Machine-learning estimates, not calculations

Formula, Symmetry, Case, Functional, Result
SiC, P63mc, "Ni migration by the vacancy mechanism, 4H, on C's site, paired with a vacancy of C, charge +2", estimated r2SCAN, migration barrier 4.99 eV
theta-Al₂O₃, "C2/m, #12", Zn–Zr defect pair (ZnAl–ZrAl), ML-predicted HSE06, "binding energy of the complex (Zn_Al (q = -1) + Zr_Al (q = 0) ⇌ (Zn_Al–Zr_Al) (q = -1), positive = bound) 0.19 eV"
baddeleyite-type HfO₂, -, C–F defect pair (CHf–FO), ML-predicted HSE06, "binding energy of the complex (neutral pair from neutral constituents, positive = bound) 2.18 eV"